Neural-network predictions for real and hypothetical materials.

Within ML-DFT (r2SCAN), the (0001) Rb<sub>4</sub>Mg<sub>5</sub>Cr<sub>8</sub>I<sub>2</sub>O<sub>38</sub> surface (space group #149) is found to have a surface energy of 0.23 J/m2.